compound, theory, remark, work of separation [J/m²]
hexagonal WS2(0001) on rhombohedral NdAlO3(10-14), ML-r2SCAN+rVV10, this method failed a lab check, 0.38
cubic V3Sn(111) on hexagonal YCu5(0001), ML-r2SCAN+rVV10, this method failed a lab check, 3.69
"hexagonal Ti2AlC(0001) on hexagonal BeO(11-20), lattice match 3", ML-r2SCAN+rVV10, this method failed a lab check, 1.60
bcc Li(100) on monoclinic Ba3As14(001), ML-r2SCAN+rVV10, this method failed a lab check, 1.80
rhombohedral RbLuS2(0001) on tetragonal InGaP2(001) [zincblende (100)], ML-r2SCAN+rVV10, this method failed a lab check, 0.43
orthorhombic AuSn4(010) on orthorhombic GeS(100), ML-r2SCAN+rVV10, this method failed a lab check, 0.43
B1 KI(110) on rock-salt CdO(100), ML-r2SCAN+rVV10, this method failed a lab check, 0.37
orthorhombic Ag3Sn(100) on tetragonal TaO2(110), ML-r2SCAN+rVV10, this method failed a lab check, 0.96
hexagonal La(0001) on tetragonal PbTiO3(100), ML-r2SCAN+rVV10, this method failed a lab check, 2.61
orthorhombic TlAgTe(100) on cubic SiGe(110), ML-r2SCAN+rVV10, this method failed a lab check, 0.94
"hexagonal V2AlC(0001) on L-Mg2NF(001), lattice match 2", ML-r2SCAN+rVV10, this method failed a lab check, 1.63
orthorhombic GeSe(100) on tetragonal SrS2(112), ML-r2SCAN+rVV10, this method failed a lab check, 0.53
monoclinic Sb2AsS2(20-1) on rhombohedral MgTiO3(10-14), ML-r2SCAN+rVV10, this method failed a lab check, 0.41
I41/amd Mg2NF(001) on C2/c CaAl4O7(100), ML-r2SCAN+rVV10, this method failed a lab check, 1.24
orthorhombic InGaN2(010) [wurtzite (10-10)] on TiO2(100) (P4_2/mnm), ML-r2SCAN+rVV10, this method failed a lab check, 1.00
"P-31c Ti6O(0001) on Ama2 Sr2SnS4(100), fit 2", ML-r2SCAN+rVV10, this method failed a lab check, 2.78
tetragonal CuAu(001) on rhombohedral KNdS2(0001), ML-r2SCAN+rVV10, this method failed a lab check, 0.34
Im-3m Li(110) on Fm-3m LaMg3(111), ML-r2SCAN+rVV10, this method failed a lab check, 1.31
"C40 NbGe2(10-10) on hcp Os(0001), lattice match 4", ML-r2SCAN+rVV10, this method failed a lab check, 4.11
cubic FeNi3(111) on trirutile Bi2MgO6(101), ML-r2SCAN+rVV10, this method failed a lab check, 3.87
bcc Li(100) on orthorhombic AlInN2(100) [wurtzite (11-20)], ML-r2SCAN+rVV10, this method failed a lab check, 2.32
tetragonal Ga2AsP(112) [zincblende (110)] on orthorhombic GeS(100), ML-r2SCAN+rVV10, this method failed a lab check, 0.38
tetragonal AgInSe2(101) on α-Th(100), ML-r2SCAN+rVV10, this method failed a lab check, 2.37
hexagonal InN(11-20) on orthorhombic CoGe2(110), ML-r2SCAN+rVV10, this method failed a lab check, 2.20
trigonal Ta2C(0001) on trigonal Pd3P2S8(0001), ML-r2SCAN+rVV10, this method failed a lab check, 3.05
"fcc Pt(100) on cubic InP(111)B, lattice match 2", ML-r2SCAN+rVV10, this method failed a lab check, 3.64
monoclinic BiVO4(010) on kesterite Cu2ZnSnS4(100), ML-r2SCAN+rVV10, this method failed a lab check, 0.62
Fm-3m ZrO2(110) on Cmc21 Zn2PN3(100), ML-r2SCAN+rVV10, this method failed a lab check, 1.56
P42/mnm CoF2(100) on P63/mmc SrAgP(0001), ML-r2SCAN+rVV10, this method failed a lab check, 1.05
Pm-3m ZrRh3(110) on P-3m1 Cs2PtC2(10-10), ML-r2SCAN+rVV10, this method failed a lab check, 1.02
cubic ZrO2(110) on D022 NbGa3(001), ML-r2SCAN+rVV10, this method failed a lab check, 1.52
half-Heusler YNiSb(110) on half-Heusler DyNiSb(110), ML-r2SCAN+rVV10, this method failed a lab check, 2.80